OK so SrGe4Ir4Pb2 has an ML-estimated bandgap of 0.54 electron volts.